Within ML-r2SCAN+rVV10, Si₅₇C₂₃O₁₀H₁₀ glass (at.%, 2.462 g/cc) (remark: a learned potential made the glass) is found to have a Young's modulus of 148 GPa.
amorphous Sn47Zn27Mg22In4 oxide was studied in ML-r2SCAN+rVV10 (remark: a learned potential made the glass), where its Young's modulus equals 122 GPa.
Within ML-r2SCAN+rVV10, Ge₁₅Si₇₆Te₉ glass (at.%) (remark: a learned potential made the glass) is found to have a Young's modulus of 84 GPa.
Zr₄₉N₅₁ glass (at.%) was studied in ML-r2SCAN (remark: a learned potential made the glass; the modulus is about 15% above a fully relaxed glass's), where its Young's modulus equals 183 GPa.
Within ML-r2SCAN+rVV10, Al₀.₅₂Si₀.₃₉B₀.₀₉O₀.₀₆N₁.₀₉ glass (remark: a learned potential made the glass) is found to have a Young's modulus of 241 GPa.
non-crystalline Co₇₆Ta₂₄ (at.%) was studied in ML-r2SCAN (remark: a learned potential made the glass; the modulus is about 15% above a fully relaxed glass's), where its Young's modulus equals 171 GPa.
Within ML-r2SCAN+rVV10, (ZrO₂)₀.₅₈₂(Al₂O₃)₀.₂₁₂(HfO₂)₀.₂₀₆ glass (remark: a learned potential made the glass) is found to have a Young's modulus of 146 GPa.
non-crystalline Fe₆₅Ba₂₁Si₁₄ (at.%) was studied in ML-r2SCAN (remark: a learned potential made the glass; the modulus is about 15% above a fully relaxed glass's), where its Young's modulus equals 51.2 GPa.
Within ML-r2SCAN+rVV10, (Ta₂O₅)₀.₅₄₅(La₂O₃)₀.₂₇₃(HfO₂)₀.₁₈₂ glass (remark: a learned potential made the glass) is found to have a Young's modulus of 91 GPa.
Zr₇₀H₃₀ glass (2.262 g/cc) was studied in ML-r2SCAN+rVV10 (remark: a learned potential made the glass), where its Young's modulus equals 90 GPa.
non-crystalline Co₅₈Zr₂₆B₁₆ (at.%) was studied in ML-r2SCAN (remark: a learned potential made the glass; the modulus is about 15% above a fully relaxed glass's), where its Young's modulus equals 139 GPa.
amorphous Cr55Zr45 oxide was studied in ML-r2SCAN+rVV10 (remark: a learned potential made the glass), where its Young's modulus equals 71 GPa.
amorphous La59Ti25Sr16 oxide was studied in ML-r2SCAN+rVV10 (remark: a learned potential made the glass), where its Young's modulus equals 78 GPa.
(B₂O₃)₀.₃₄(SiO₂)₀.₆₁₁(Al₂O₃)₀.₀₄₉ glass was studied in ML-r2SCAN+rVV10 (remark: a learned potential made the glass), where its Young's modulus equals 41.5 GPa.
non-crystalline Al₇₄Ti₁₁B₁₅ (at.%) was studied in ML-r2SCAN (remark: a learned potential made the glass; the modulus is about 15% above a fully relaxed glass's), where its Young's modulus equals 111 GPa.
Within ML-r2SCAN+rVV10, Ge₅₅Sb₁₉S₂₆ glass (at.%) (remark: a learned potential made the glass) is found to have a Young's modulus of 49.0 GPa.